Learned estimates of DFT results for real and hypothetical materials.

We ran ML-r2SCAN+rVV10 on Bi/La/Sn-doped ZnO glass (11 cation % Bi, 6 cation % La and 5 cation % Sn) (remark: a learned potential made the glass) and found that its density is 6.25 g/cm³.
When Si<sub>18.8</sub>B<sub>11.6</sub>Ca<sub>10.7</sub>Y<sub>1.7</sub>O<sub>34.9</sub>N<sub>22.3</sub> glass is calculated with ML-r2SCAN+rVV10 (remark: a learned potential made the glass), the density is 2.75 g/cm³.
We ran ML-r2SCAN+rVV10 on amorphous Ge64Ga24Zn12 oxide (remark: a learned potential made the glass) and found that its density is 4.39 g/cm³.
We ran ML-DFT-r2SCAN on glassy niobium-cobalt (52 at.% Nb and 48 at.% Co) (remark: a learned potential made the glass) and found that its density is 8.76 g/cm³.
We ran ML-r2SCAN+rVV10 on Hf-La-Al-O glass (cation ratio Hf:La:Al = 56:33:11) (remark: a learned potential made the glass) and found that its density is 7.72 g/cm³.
We ran ML-r2SCAN+rVV10 on Hf<sub>23.8</sub>Ca<sub>18.7</sub>O<sub>39.6</sub>N<sub>17.8</sub> glass (remark: a learned potential made the glass) and found that its density is 6.81 g/cm³.
We ran ML-r2SCAN+rVV10 on silicon-arsenic-selenium glass (18 at.% Si, 12 at.% As and 70 at.% Se) (remark: a learned potential made the glass) and found that its density is 3.73 g/cm³.
When glassy iron-cobalt-boron (48 at.% Fe, 35 at.% Co and 17 at.% B) is calculated with ML-DFT-r2SCAN (remark: a learned potential made the glass), the density is 7.82 g/cm³.
We ran ML-DFT-r2SCAN on amorphous Ti63Cu29B8 (remark: a learned potential made the glass) and found that its density is 5.59 g/cm³.
We ran ML-r2SCAN+rVV10 on amorphous In71Zn13Al11Co5 oxide (remark: a learned potential made the glass) and found that its density is 6.36 g/cm³.
We ran ML-r2SCAN+rVV10 on tellurium-selenium glass (47 at.% Te and 53 at.% Se) (remark: a learned potential made the glass) and found that its density is 5.10 g/cm³.
We ran ML-DFT-r2SCAN on glassy nickel-iron-cobalt-boron (33 at.% Ni, 31 at.% Fe, 27 at.% Co and 9 at.% B) (remark: a learned potential made the glass) and found that its density is 8.26 g/cm³.
When germanium-antimony-tellurium-selenium glass (19 at.% Ge, 27 at.% Sb, 14 at.% Te and 40 at.% Se) is calculated with ML-r2SCAN+rVV10 (remark: a learned potential made the glass), the density is 5.20 g/cm³.
When silicon-tellurium-selenium glass (20 at.% Si, 76 at.% Te and 4 at.% Se) is calculated with ML-r2SCAN+rVV10 (remark: a learned potential made the glass), the density is 4.87 g/cm³.
We ran ML-r2SCAN+rVV10 on germanium-selenium-sulfur glass (19 at.% Ge, 20 at.% Se and 61 at.% S) (remark: a learned potential made the glass) and found that its density is 2.85 g/cm³.
When Hf-La-Al-O glass (cation ratio Hf:La:Al = 51:31:18) is calculated with ML-r2SCAN+rVV10 (remark: a learned potential made the glass), the density is 7.43 g/cm³.
When amorphous Cu67Sc33 oxide is calculated with ML-r2SCAN+rVV10 (remark: a learned potential made the glass), the density is 4.97 g/cm³.
We ran ML-r2SCAN+rVV10 on amorphous Zr69La19Sr12 oxide (remark: a learned potential made the glass) and found that its density is 5.47 g/cm³.
When amorphous Al53Ni40Zr7 oxide is calculated with ML-r2SCAN+rVV10 (remark: a learned potential made the glass), the density is 4.13 g/cm³.
We ran ML-r2SCAN+rVV10 on amorphous Si65La23B12 oxynitride with 32% N (remark: a learned potential made the glass) and found that its density is 3.65 g/cm³.
We ran ML-r2SCAN+rVV10 on niobium-tantalum-arsenic-selenium glass (76 at.% Nb, 9 at.% Ta, 11 at.% As and 4 at.% Se) (remark: a learned potential made the glass) and found that its density is 8.73 g/cm³.
When Si<sub>35.2</sub>La<sub>3.9</sub>O<sub>29.8</sub>N<sub>31</sub> glass is calculated with ML-r2SCAN+rVV10 (remark: a learned potential made the glass), the density is 3.23 g/cm³.
We ran ML-r2SCAN+rVV10 on Hf-doped SrO glass (6 cation % Hf) (remark: a learned potential made the glass) and found that its density is 4.67 g/cm³.
We ran ML-r2SCAN+rVV10 on Si<sub>17.5</sub>Al<sub>15.4</sub>Hf<sub>6.1</sub>B<sub>1.6</sub>O<sub>32.7</sub>N<sub>26.7</sub> glass (remark: a learned potential made the glass) and found that its density is 4.14 g/cm³.
When ZTO glass (Sn:Zn = 81:19) is calculated with ML-r2SCAN+rVV10 (remark: a learned potential made the glass), the density is 6.46 g/cm³.
When Ca-B-P-O glass (cation ratio Ca:B:P = 40:37:23) is calculated with ML-r2SCAN+rVV10 (remark: a learned potential made the glass), the density is 2.74 g/cm³.
We ran ML-r2SCAN+rVV10 on Zn-La-In-O glass (cation ratio Zn:La:In = 71:23:6) (remark: a learned potential made the glass) and found that its density is 5.90 g/cm³.
We ran ML-r2SCAN+rVV10 on amorphous Hf52La26B16Ir6 oxynitride with 22% N (remark: a learned potential made the glass) and found that its density is 7.83 g/cm³.
We ran ML-DFT-r2SCAN on glassy iron-titanium (66 at.% Fe and 34 at.% Ti) (remark: a learned potential made the glass) and found that its density is 6.50 g/cm³.
We ran ML-r2SCAN+rVV10 on silicon-antimony-tellurium-sulfur glass (9 at.% Si, 25 at.% Sb, 55 at.% Te and 11 at.% S) (remark: a learned potential made the glass) and found that its density is 5.14 g/cm³.
We ran ML-r2SCAN+rVV10 on amorphous As29In6Se65 (remark: a learned potential made the glass) and found that its density is 4.57 g/cm³.
When Hf<sub>21.5</sub>La<sub>16.9</sub>O<sub>48</sub>N<sub>13.6</sub> glass is calculated with ML-r2SCAN+rVV10 (remark: a learned potential made the glass), the density is 7.99 g/cm³.